Machine-learning estimates, not calculations

Q: What does ML-estimated r2SCAN+rVV10 give for the Fm-3m Cu (111)/R32 Ni3S2 (01-12) interface?
A: The work of separation W_sep is 2.37 J m⁻².

Task: estimate the ML-estimated r2SCAN+rVV10 result for I41md NbP(001) on P21/m ZrTe3(001).
Answer: work of separation W_sep 2.29 J m⁻²

Q: What does ML-estimated r2SCAN+rVV10 give for P3121 IrGe4(0001) on I4/mmm Pa(110)?
A: The work of separation W_sep is 3.42 J m⁻².

Task: estimate the ML-estimated r2SCAN+rVV10 result for the I4/mcm Nb5Si3 (110)/Im-3m W (110) interface.
Answer: work of separation W_sep 5.04 J m⁻²